Estimates, from a fitted model

For each compound: ML-estimated fundamental band gap [eV]; ML-estimated bulk modulus B [GPa]; ML-estimated mean atomic volume [Å³]; ML-estimated thermal conductivity [W/(m K)]; ML-estimated Debye temperature [K]
V₂Tl₄O₁₁: 2.31 85 13.81 2.16 261
LaMn₀.₉₇Fe₀.₀₃AsO: 0.96 72 19.10 4.79 285
K₉Si₁₀WON₃: 1.34 31.6 24.6 1.56 279
Sm0.94Fe0.06BSb2O8: 3.13 128 12.40 3.92 417
germanium monoxide (GeO): 1.97 39.6 15.04 6.4 380
Sb₂O₂.₂₅S₀.₇₅: 2.70 25.8 18.56 1.83 242
O₇Os₂Tm₂: 0.41 197 11.88 3.39 398
KHoO2: 5.96 86 15.94 5.3 400